# Approximate values from a learned model for materials that may not exist

Compound & Symmetry & Theory & Combined IR intensity of all vibrational modes [km/mol] \\
\hline
MgSr₂TeO₆ & P2₁/c & ML-r²SCAN & 6423 \\
Ca4Mg2SiGeF4 & P-1 & ML-r²SCAN & 5152 \\
TaZrAlO₆ & P4₂nm & ML-r2SCAN+U and HSE06 & 12247 \\
Sc3TaO7 & C2221 & ML-r²SCAN & 14314 \\
LaGeAlO₅ & P3₁ & ML-r²SCAN & 5797 \\
diphosphorus pentaselenide & Fdd2 & ML-r2SCAN+rVV10 and r2SCAN & 1089 \\
SnCeSr₂O₆ & Fm3̄m & ML-r²SCAN & 9347 \\
Gd6PtCl10 & P-1 & ML-r2SCAN+rVV10 and HSE06 & 2690 \\
W₂Ti₃O₁₂ & Pbcn & ML-r²SCAN & 41272 \\
Mn₂CaCl₆ & P4₂/mnm & ML-r2SCAN+U and HSE06 & 1883 \\
PtBaSe₂ & Pmc2₁ & ML-r2SCAN+rVV10 and r2SCAN & 411 \\
tribasic barium phosphate & C2/c & ML-r²SCAN & 7947 \\